Calculated results with some random noise added

| crystal | symmetry | system | theory | result |
|---|---|---|---|---|
| polar orthorhombic hafnium oxide | Pca2_1, #29 | (Sr_Hf–Sc_Hf) defect complex | approximate HSE06 | transition level above valence band (0/-1) 0.46 eV |
| 4H-silicon carbide | - | (P_Si–N_C) defect complex | approximate HSE06 | transition level above valence band (+2/0) 1.43 eV |
| sapphire (alumina) | - | (Mg_Al–C_Al) defect complex | approximate HSE06 | transition level above valence band (0/-1) 5.07 eV |